Surrogate-model predictions

Crystal; Symmetry; System; Method; Remark; Result
HfZrO4; Pc; Y at a site normally held by Hf and a vacant Zr site on neighbouring sites, an ordered alloy; estimated HSE06; shallow levels aren't counted; transition level above valence band (+1/0) 0.74 eV
Si (silicon); -; complex of a single vacancy and interstitial vanadium; estimated HSE; -; pairing energy (positive = bound) for V_Si⁻ + vanadium_i⁺ ⇌ (V_Si-vanadium_i)⁰ 2.79 eV
sinoite (Si2N2O); -; 1NN complex of substitutional Ta on the Si site with the Mg-on-Si substitution; estimated HSE06; -; fixed-charge binding energy (q = -1) 1.81 eV
wurtzite GaN; P63mc; nearest-neighbor pair of a Zn atom occupying a Ga site and Cd at a Ga site; ML-HSE06; -; energy released by the reaction Cd_Ga(-1) + Zn_Ga(-1) → Cd_Ga–Zn_Ga(-2) -0.49 eV
ZnTe; -; interstitially diffusing Au, q = +1, zinc-blende; ML-estimated r2SCAN; -; migration barrier 0.38 eV
2H-WSe2; P63/mmc; nearest-neighbour pair of substitutional In on the W site and one H atom in an interstitial position; surrogate HSE06; -; pair binding energy (In_W(-2) + H_i(+1) → In_W–H_i(-1)) 0.99 eV
theta-Al2O3; C2/m; C_O-Co_i complex; ML-predicted HSE06; -; pair binding energy (C_O(+2) + Co_i(+2) → C_O–Co_i(+4)) -0.87 eV
β-Ga2O3; -; nearest-neighbor pair of an extra, interstitial F atom and a Zn atom occupying a Ga site; surrogate HSE06; shallow levels aren't counted; thermodynamic charge transition level (-1/-2) from the valence band 1.9 eV
2H-WS2; P63/mmc; As on S's site next to Cl on S's site; ML-HSE06; -; defect-pair binding energy for As_S(-1) + Cl_S(+1) → As_S–Cl_S(0) 0.54 eV
InGaZnO4; P2/m; Ge_Zn-Ta_Zn pair, an ordered alloy; ML-predicted HSE06; -; binding energy (positive if they attract) (between neutral defects) -0.45 eV
BN; P63/mmc; I_N–V_N pair, q = -1, hexagonal; ML-estimated HSE06; -; migration energy 5.76 eV
YOF; R-3m; tellurium migration by the interstitial mechanism, rhombohedral, charge 0; estimated HSE06; -; migration barrier 1.34 eV